This document contains no calculations or measurements, only machine-learned estimates of what each named method would give. Some random noise has been added.

For the Sn(100)/TaSi2(10-11) (C40 structure) boundary decorated with F at a dose of 9.0e14 cm^-2 (remark: not checked against measurements), we find the surrogate r2SCAN work of separation (relaxed separated slabs minus the joined interface, per unit area, with the impurity on its preferred side) to be about 0.46 J/m2.
This section concerns Ta(110) on rhombohedral oxyfluoride-type YOF(0001) with 3.2 atoms/nm² of Mg between them (remark: not checked against measurements), whose work of separation (relaxed separated slabs minus the joined interface, per unit area, with the impurity on its preferred side) in surrogate r2SCAN is 0.6 J/m².
In surrogate HSE06, the pair dissociation energy (energy needed to split the neutral pair into isolated neutral defects) associated with a defect pair in tetragonal SrTiO3 with P at a site normally held by Sr next to the B_Sr substitutional defect is about 0.33 eV.
If surrogate r2SCAN is used for an extra Li atom between lattice sites sitting between the ScRu film and the Ge(001) surface (remark: an idealized interface), the resulting best-site segregation energy is -0.59 eV.
With exchange and correlation described by surrogate HSE06, the defect binding energy (pair and separate parts all uncharged, positive means bound) for the Nb-on-Ge substitution and the Ta_Ge substitutional defect in adjacent positions in the SiGe lattice is 0.8 eV.
Note that the surrogate HSE06 pair binding energy for a single Mn interstitial with W substituting for Si as its nearest neighbour in SiGe (remark: all defects neutral) is 2.08 eV.
The entry for a complex of the P_Si substitutional defect and W at an interstitial site at nearest-neighbour separation in SiGe records the surrogate HSE06 neutral-pair binding energy (positive when the pair is more stable than its separate neutral parts) as about 0.1 eV.
This section concerns a single Ag interstitial at the interface that Si(001) forms with ZrGe (remark: an idealized interface), whose interface segregation energy (referenced to the dopant inside the semiconductor, negative if the best interface site attracts it) in surrogate r2SCAN is -3.2 eV.
Note that the surrogate HSE06 defect-defect binding energy for Cd occupying one Si site in the first coordination shell of one Sn atom in place of a host Si atom in silicon (remark: all defects neutral) is about 0.21 eV.
For the nearest-neighbour configuration of one S atom in an interstitial position and the C_N substitutional defect in Si3N4, the surrogate HSE06 binding energy (neutral pair relative to its separate neutral parts, positive if bound) is about 3.04 eV.
Here the interstitial-to-cluster binding energy for the complex formed when the N interstitial joins the dopant-decorated vacancy Bi4V in Ge (remark: all defects neutral) is given by surrogate HSE06 as 0.8 eV.
The surrogate HSE06 defect binding energy (pair and separate parts all uncharged, positive means bound) for CaF2 with Ti at an interstitial site sitting right next to one H atom in place of a host F atom is 3.1 eV.
As for Ba on Si(001) with substitutional N on the Si site at the interface (remark: an idealized interface), the interfacial segregation energy with surrogate r2SCAN comes out at about -1.63 eV.
For the vacancy-centred P2BeV cluster in germanium, we find the surrogate HSE06 total binding energy (neutral cluster relative to all its separate neutral parts, positive if bound) to be 3.4 eV.
[surrogate HSE06] The defect-pair binding energy (all species neutral, positive for attraction) for one La atom in place of a host Hf atom next to substitutional Ru on the Hf site in monoclinic HfO2 is 1.01 eV.
